Rough figures, taken from calculations and perturbed at random

crystal & symmetry & case & functional & remark & result \\
\hline
zinc-blende GaAs & F-43m & tellurium dopant on an arsenic site adjacent to a sulfur dopant on an arsenic site & approximate HSE06 & the host may rearrange around S_As–Te_As(0) & E(2+/0) - E_VBM 1.22 eV \\
alpha-quartz GeO2 & P3_121 & interstitial hydrogen atom adjacent to an yttrium dopant on a germanium site & approximate HSE06 & the host may rearrange around Y_Ge–H_i(+2) & E(2+/1+) - E_VBM 0.43 eV \\
monoclinic HfO2 & P2_1/c & silicon dopant on a hafnium site adjacent to a nitrogen dopant on an oxygen site & approximate HSE06 & some electrons of N_O–Si_Hf(-2) may be the host's own & E(1-/2-) - E_VBM 5.33 eV \\
cubic BN & - & sulfur dopant on a nitrogen site adjacent to a carbon dopant on a boron site & approximate HSE06 & C_B–S_N(0) can rearrange into a lower defect; C_B–S_N can rearrange into a lower defect & E(1+/0) - E_VBM 4.06 eV \\